## Li3Ca6Al7B21 [P21/m]
ML-r2SCAN, quasi-harmonic to first order results
mean linear thermal expansion at 300 K by r2SCAN: 9.3 10⁻⁶/K